Estimates for ideal, clean interfaces

- P42/mnm MoO2(001) on P43212 Y2Ge2O7(001): ML-estimated r2SCAN+rVV10 (remark: this method failed a lab check: work of separation) work of separation 1.75 J/m²
- HoMg (100) on SrPd2 (100): ML-estimated r2SCAN+rVV10 work of separation 2.9 J/m²
- ZnIn2Se4 (100) on Si (100): ML-estimated r2SCAN+rVV10 work of separation 1.42 J/m²
- Zr3O (0001) on TiSi2 (001) (Fddd): ML-estimated r2SCAN+rVV10 work of separation 4.03 J/m²
- I4/mmm Na4OI2(001) on R-3m MgAl2Se4(0001): ML-estimated r2SCAN+rVV10 work of separation 0.19 J/m²
- V (110) deposited on CaF2 (110): ML-estimated r2SCAN+rVV10 (remark: this method failed a lab check: a work of adhesion's change between two substrates) work of separation 0.7 J/m²
- R-3c Ti2O3(11-20) on Fm-3m NdTe(100): ML-estimated r2SCAN+rVV10 work of separation 1.31 J/m²
- In (101) on BaSe3 (100): ML-estimated r2SCAN+rVV10 (remark: this method failed a lab check: work of separation) work of separation 1.18 J/m²
- Pm-3m CoGa(111) on Cmcm TiSi2(021): ML-estimated r2SCAN+rVV10 work of separation 4.14 J/m²
- P4/mbm YB4(001) on Fm-3m CdO(100): ML-estimated r2SCAN+rVV10 (remark: this method failed a lab check: work of separation) work of separation 2.4 J/m²
- Lu (10-11) on MoB (001): ML-estimated r2SCAN+rVV10 work of separation 3.87 J/m²
- Sc (0001) deposited on Nb2O5 (110): ML-estimated r2SCAN+rVV10 (remark: this method failed a lab check: a work of adhesion's change between two substrates) work of separation 3.75 J/m²
- MgAu (110) on Cu (110): ML-estimated r2SCAN+rVV10 work of separation 2.68 J/m²
- Ni2B (211) on SrO2 (001): ML-estimated r2SCAN+rVV10 (remark: this method failed a lab check: work of separation) work of separation 1.75 J/m²
- P6/mmm MgB2(0001) on I4/mmm Gd2BiO2(101): ML-estimated r2SCAN+rVV10 work of separation 2.12 J/m²
- Hf2Te (001) on Al (110): ML-estimated r2SCAN+rVV10 work of separation 1.09 J/m²